crystal & symmetry & case & method & remark & result \\
\hline
Sr2TiO4 & I4/mmm & interstitial Sr, in the growth that favours it most & ML-r2SCAN with HSE06 band edges & further charges may be stable & energy of defect formation with the Fermi level at the gap centre 0.33 eV \\
UCr$_{2}$Li$_{3}$Te$_{6}$ & C2/m & - & ML-r2SCAN+rVV10 & without LO-TO splitting & highest optical phonon frequency at Γ 263 cm⁻¹ \\
GaSb4F13 & P-1 & - & ML-r²SCAN & - & K$_{0}$ 16.2 GPa \\
CsRb3Na4Sn4 & P2/m & - & ML-r²SCAN & - & predicted electronic band gap 0.00 eV \\
Ir$_{6}$NbHf & P4/mmm & - & ML-r²SCAN & - & predicted electronic band gap 0.00 eV \\
AgY$_{4}$Se$_{3}$ & I4/mmm & - & ML-r²SCAN & - & plasma energy 2.92 eV \\
CuRh$_{4}$Ni$_{4}$(100) surface & I4/mmm & - & ML-r²SCAN & - & surface energy γ 2.30 J/m² \\
CaAl$_{2}$/Si(111) stack, with B segregation & - & - & ML-r2SCAN with HSE06 band edges & this method failed a lab check & n-type Schottky barrier 0.57 eV \\
Ni$_{9}$Zr$_{2}$Mg & R$\bar{3}$m & - & ML-r²SCAN & - & predicted electronic band gap 0.00 eV \\
MoLa$_{6}$O$_{12}$ & R$\bar{3}$ & Zr-for-La substitution ($\mathrm{Zr_{La}}$) & ML-HSE & further charges may be stable & trap level E$_{t}$ − E$_{v}$ (+1/0) 2.74 eV \\
NbC(100)–ZrS$_{2}$ monolayer interface & - & - & ML-r2SCAN+rVV10 with HSE06 band edges & this method failed a lab check & n-type Schottky barrier 0.31 eV \\
EuBi3O6 & R-3 & - & ML-r²SCAN & - & rigidity modulus 26.9 GPa \\
Mg$_{2}$SiO$_{4}$(100) [Pnma] grown on Au(100) [Fm$\bar{3}$m] & - & - & ML-r2SCAN+rVV10 & this method failed a lab check & work of separation W$_{sep}$ 0.93 J/m² \\
Mg$_{2}$La$_{4}$O(112) surface & I4/mmm & - & ML-r2SCAN+rVV10 & - & work function φ 3.12 eV \\
Rh4SnSb & P21/m & - & ML-r²SCAN & - & plasma energy 2.93 eV \\
BaZr$_{x}$Ge$_{1-x}$O$_{3}$ (x = 0.25)/La$_{x}$Y$_{1-x}$ScO$_{3}$ (x = 0.5), strained to KTa$_{0.75}$Nb$_{0.25}$O$_{3}$ (001) & - & - & an ML model of a dielectric-dependent hybrid + spin-orbit coupling & this method failed a lab check & conduction band lineup (La$_{0.5}$Y$_{0.5}$ScO$_{3}$ measured from BaZr$_{0.25}$Ge$_{0.75}$O$_{3}$) 2.64 eV \\